Surrogate-model predictions

zinc-blende GaAs (F-43m), Si on As's site next to interstitial K
functional: ML-HSE06
energy released by the reaction Si_As(-1) + K_i(+1) → Si_As–K_i(0): 0.39 eV

silicon, single Na interstitial immediately neighbouring substitutional Pd on the Si site
functional: estimated HSE06
equilibrium binding energy at the conduction band's bottom: 0.78 eV

wurtzite AlN, nearest-neighbor pair of a Be atom at an interstitial site and As in place of one N atom
functional: surrogate HSE06
charge-neutral pair binding energy: 0.46 eV

θ-Al2O3, Ta at a site normally held by Al with a vacancy on the O sublattice as its nearest neighbour
functional: ML-estimated HSE06
binding energy in the neutral charge state: 1.26 eV

hexagonal La2O3 (P-3m1), substitutional Nb on the La site directly beside Hf substituting for La
functional: ML-predicted HSE06
reaction energy gain for Hf_La(+1) + Nb_La(+1) → Hf_La–Nb_La(+2): 0.19 eV

monoclinic HfO2, one O atom in an interstitial position next to a single Hf vacancy
functional: estimated HSE06
fixed-charge binding energy for v_Hf(-2) + O_i(0) → v_Hf–O_i(-2): 2.07 eV

bulk 2H-WS2, 1NN complex of substitutional Y on the W site with one N atom in place of a host S atom
functional: estimated HSE06
neutral binding energy: 0.78 eV

baddeleyite (ZrO2), nitrogen substituting for oxygen next to sulfur replacing an oxygen atom
functional: surrogate HSE06
complex binding energy, N_O(+1) + S_O(+2) → N_O–S_O(+3): 2 eV

rutile GeO2 (P42/mnm), 1NN complex of an interstitial N atom with an interstitial Fe atom
functional: ML-predicted HSE06
binding energy evaluated at the valence band's top: -1.56 eV

cubic Sc2O3 (Ia-3), substitutional Ba on the Sc site directly beside one Mg atom in place of a host Sc atom
functional: ML-predicted HSE06
binding energy with the Fermi level at the conduction band's bottom: 0.06 eV

wurtzite ZnO (P63mc), vacancy of Zn next to interstitial Li
functional: ML-predicted HSE06
E_B (neutral): 3.62 eV

alpha-SnO (P4/nmm), vacant O site as a nearest neighbour of S at a site normally held by O
functional: ML-HSE06
binding energy (positive if they attract) (Fermi level at the conduction band's bottom): 0.21 eV